{"compound": "CaFe2O4-type In2SrO4", "system": "C(O)", "method": "ML-r2SCAN with HSE06 band edges", "remark": "further charges may be stable", "acceptor ionization energy (0/−1) [eV]": 2.74}
{"compound": "orthorhombic TaP", "space_group": "Cmcm", "method": "ML-PBEsol + spin-orbit coupling", "electron-phonon resistivity at 300 K [μΩ·cm]": 25.2}
{"compound": "cubic GaHo", "space_group": "Pm-3m", "method": "ML-r2SCAN, quasi-harmonic to first order", "mean linear thermal expansion coefficient at 300 K from r2SCAN [ppm/K]": 15.1}
{"compound": "InAs/In0.4375Al0.5625As0.9375Sb0.0625 heterojunction, (001) orientation, at the in-plane lattice constant of GaSb", "method": "ML-HSE06 + spin-orbit coupling", "remark": "this method failed a lab check", "electron barrier from the first layer into the second layer [eV]": 0.66}
{"compound": "non-crystalline InNbSnOx (In:Nb:Sn = 72:21:7)", "method": "ML-r2SCAN+rVV10", "remark": "a learned potential made the glass", "formation energy per atom [eV per atom]": -2.07}
{"compound": "cubic ordered Ga0.25Al0.75Sb", "space_group": "P-43m", "system": "C(Sb), under the most favorable growth conditions for the defect", "method": "ML-r2SCAN+rVV10 with HSE06 band edges", "remark": "further charges may be stable", "E_form (EF at midgap) [eV]": 1.72}
{"compound": "Ho2SiO4Se", "space_group": "Pbcm", "method": "ML-DFT-HSE06", "remark": "4f levels left out", "estimated band-gap energy [eV]": 3.62}
{"compound": "BaCdSc4O8", "space_group": "Imm2", "method": "ML-r2SCANh", "ε_inf": 4.18}
{"compound": "Ca3InSbTe3", "space_group": "Pm-3m", "method": "ML-r2SCAN+rVV10", "formation energy per atom [eV per atom]": -1.35}
{"compound": "orthorhombic Ca2Mg5O7", "space_group": "Cmc2_1", "system": "(110) face", "method": "ML-DFT-r2SCAN", "E_vac − E_VBM [eV]": 4.95}
{"compound": "Ir2Si deposited on ZnO(10-10)", "method": "ML-DFT-r2SCAN", "interface energy [J/m²]": 0.91}
{"compound": "orthorhombic IrCoB2", "space_group": "Pmc2_1", "method": "ML-DFT-HSE06", "estimated band-gap energy [eV]": 0.00}
{"compound": "hexagonal AcCl3", "space_group": "P6_3/m", "system": "H(i)", "method": "ML-DD-RSH-CAM", "remark": "further charges may be stable", "ε(+1/0) − Ev [eV]": 5.02}
{"compound": "PbSn0.75Ti0.25O3/CaSnO3 heterojunction, (001) orientation, at the in-plane lattice constant of NdScO3", "method": "an ML model of a dielectric-dependent hybrid + spin-orbit coupling", "remark": "this method failed a lab check", "electron barrier from the first layer into the second layer [eV]": 0.07}
{"compound": "tetragonal Sc3Zr6TeAs11", "space_group": "P-4m2", "method": "ML-DFT-r2SCAN", "plasma energy [eV]": 3.86}
{"compound": "monoclinic HgSc3O2", "space_group": "C2/c", "method": "ML-DFT-PBEsol", "shear modulus [GPa]": 61}
{"compound": "Cu(001) bonded to rock salt-structured SrO(001)", "method": "ML-r2SCAN+rVV10", "remark": "this method failed a lab check", "separation work [J/m²]": 0.91}
{"compound": "Ge2MoO7", "space_group": "P1", "system": "Ge and Mo on each other's sites, charge: 0", "method": "ML-DFT-r2SCAN", "energy required to interchange two atoms on nearby lattice sites [eV]": 1.38}
{"compound": "Ba0.5Pb0.5SnO3/KTa0.25Nb0.75O3 heterojunction, (001) orientation, at the in-plane lattice constant of SrTiO3", "method": "an ML model of a dielectric-dependent hybrid + spin-orbit coupling", "remark": "this method failed a lab check", "hole barrier from the first layer into the second layer [eV]": 0.38}
{"compound": "Cu2RuO5", "space_group": "P1", "system": "(31-1) surface", "method": "ML-DFT-r2SCAN", "electron work function [eV]": 6.12}
{"compound": "non-crystalline Si-Al-Ca-O-N (cation ratio Si:Al:Ca = 64:20:16, N/(N+O) = 0.17)", "method": "ML-r2SCAN with HSE06's shift", "remark": "a learned potential made the glass; this method failed a lab check", "estimated Tauc gap [eV]": 5.87}
{"compound": "tetragonal Eu6Ga2Ge3BiO18", "space_group": "I4/mmm", "method": "ML-DFT-r2SCAN", "formation energy per atom [eV per atom]": -2.55}
{"compound": "BaMgSn2Se4", "space_group": "P2/m", "method": "ML-r2SCAN+rVV10", "bulk modulus B [GPa]": 52}
{"compound": "monoclinic SnBaSiS4", "space_group": "P2_1/m", "method": "ML-r2SCAN and r2SCAN+rVV10", "ε_inf": 5.67}
{"compound": "AlSi3", "space_group": "Imma", "method": "ML-DFT-r2SCAN", "plasma energy [eV]": 4.26}
{"compound": "Sc2Cr3N6", "space_group": "P63/mcm", "system": "(10-12) surface", "method": "ML-RPBE", "E_ads of OH (RPBE) [eV]": -1.25}
{"compound": "trigonal Sr9Co6H2Ru6O33", "space_group": "P-3m1", "method": "ML-r2SCAN+U", "remark": "without LO-TO splitting", "highest optical phonon frequency at Γ [cm-1]": 1722}
{"compound": "TiWTe3F", "space_group": "P3m1", "method": "ML-r2SCAN+rVV10", "remark": "without LO-TO splitting", "highest optical phonon frequency at Γ [cm-1]": 366}
{"compound": "C7H12SNO", "space_group": "P-1", "method": "ML-r2SCAN+rVV10", "hole effective mass mh* [mₑ]": 7.1}
{"compound": "monoclinic Ca10As2S7", "space_group": "C2/m", "method": "ML-r2SCAN and HSE06", "low-frequency dielectric constant": 13.4}
{"compound": "orthorhombic HfAlCuS4", "space_group": "Imma", "method": "ML-DFT-r2SCAN", "hole effective mass mh* [mₑ]": 0.74}
{"compound": "orthorhombic AgPrSrSe2O", "space_group": "Cmcm", "system": "V(Sr), under the most favorable growth conditions for the defect", "method": "ML-r2SCAN+rVV10 with HSE06 band edges", "remark": "further charges may be stable", "E_form (EF at midgap) [eV]": 0.77}